Approximate values: calculated results with some random noise added.

For the a-SiO$_{2}$–ReRh interface (remark: a learned potential made the glass), the ideal work of separation with unrelaxed surfaces at the approximate r²SCAN level of theory is 0.58 J/m².
We consider Ir3Pb on amorphous HfO2 (remark: a learned potential made the glass), for which the approximate r²SCAN ideal work of separation with unrelaxed surfaces is about 0.2 J/m².
The approximate r²SCAN value of the ideal work of separation with unrelaxed surfaces for the a-SiO$_{2}$–Rh$_{3}$Fe interface (remark: a learned potential made the glass) is about 1.2 J/m².
For the a-ZrO$_{2}$–crystalline NiRu interface, with 4.5 O/nm² at the interface (remark: a learned potential made the glass), the ideal work of separation with unrelaxed surfaces at the approximate r²SCAN level of theory is about 2.09 J/m².
For a system consisting of the a-Al$_{2}$O$_{3}$–crystalline Zr$_{3}$Mo interface, with 7 O/nm² at the interface (remark: a learned potential made the glass), the approximate r²SCAN ideal work of separation with unrelaxed surfaces is about 2.98 J/m².
The work of separation without relaxation for 1L WSSe (S side down) in contact with V(110), according to approximate r²SCAN+rVV10, is about 1.34 J/m².
Using approximate r²SCAN+rVV10, we find that the work of separation without relaxation for 1L MoS$_{2}$ in contact with Zn(0001) is 0.3 J/m².
At the approximate r²SCAN+rVV10 level, the work of separation without relaxation for monolayer Bi2Se3 on Cu(111) is about 0.8 J/m².
The approximate r²SCAN+rVV10 prediction for the work of separation without relaxation of 1L SnSe$_{2}$ in contact with Td-MoTe$_{2}$ is about 0.6 J/m².
[approximate r²SCAN+rVV10] The work of separation without relaxation for 1L BiOBr in contact with Ga(010) is 0.45 J/m².
The short answer is that the approximate r²SCAN+rVV10 work of separation without relaxation for 1L GaSe in contact with Mg(0001) is about 0.33 J/m².
Question: For the a-HfO$_{2}$–largely disordered Ba$_{3}$Ru interface (remark: a learned potential made the glass), what is the ideal work of separation with unrelaxed surfaces in approximate r²SCAN? Answer: about 2.05 J/m².
Evaluating the work of separation without relaxation for 1L GaTe in contact with Pt(111) with approximate r²SCAN+rVV10 gives 1.16 J/m².
Checked the approximate r²SCAN ideal work of separation with unrelaxed surfaces for the a-HfO$_{2}$–crystalline Ti$_{3}$YN$_{4}$ interface, with 7 O/nm² at the interface (remark: a learned potential made the glass) and got about 4.0 J/m².
Next is 1L GeS in contact with Rh(100) (remark: the sheet didn't stay whole), where approximate r²SCAN+rVV10 puts the work of separation without relaxation at 4.50 J/m².
